Within ML-r²SCAN, barium metavanadate (#70) is found to have a cell volume per atom of 15.7 A^3/atom.
Ba2Ag2Te3 (C2/m) was studied in ML-r2SCAN+rVV10, where its cell volume per atom equals 33.7 A^3/atom.